None of the values below was calculated or measured; each is a machine-learned estimate of what the named method would yield. Some random noise has been added.

For a layer of Co(0001) on a substrate of ThO2(111) (fluorite structure) with B at 1/3 monolayer coverage sandwiched between them (remark: this method failed a lab check: a work of adhesion's change between two substrates), the ML-predicted r2SCAN+rVV10 relaxed separation work (lower of the values for leaving the impurity on the film or on the substrate) is 1.6 J/m2.
The ML-predicted r2SCAN result for the relaxed separation energy per unit area of the Co(0001)/molybdenum disilicide-type WSi2(001) interface with S at an areal density of 11.4 nm^-2 (remark: not checked against measurements) is 0.8 J/m2.
Our ML-predicted HSE06 estimate of the neutral complex binding energy for the B-on-Si substitution and Zr at an interstitial site on neighbouring sites in SiGe (F-43m) is 2.1 eV.
For an interstitial O atom as a nearest neighbour of an extra Ta atom between lattice sites in SiGe, ordered as zinc blende (the real alloy is random) (remark: all defects neutral), the defect-defect binding energy expected from ML-predicted HSE06 is 0.4 eV.
Density functional theory with ML-predicted HSE06 puts the pair binding energy (energy of the isolated neutral defects minus that of the neutral pair) for F substituting for S immediately neighbouring the Ru_i defect in MoS2 (P63/mmc) at about 0.4 eV.
Within the ML-predicted r2SCAN+rVV10 approximation, the work of separation after relaxation for the Ag(111)/SrO-ended SrTiO3(001) (cubic perovskite structure) stack with 12.1 Zr atoms per square nanometre between the layers (remark: this method failed a lab check: a work of adhesion's change between two substrates) takes the value 2.18 J/m2.
The ML-predicted HSE06 value of the pair binding energy for an extra Ta atom between lattice sites and Sb substituting for Si on neighbouring sites in SiGe (remark: all defects neutral) is 0.2 eV.
Based on ML-predicted HSE06, the defect binding energy (pair and separate parts all uncharged, positive means bound) for interstitial Li adjacent to a single Br atom replacing F in fluorite CaF2 is estimated at about -0.4 eV.
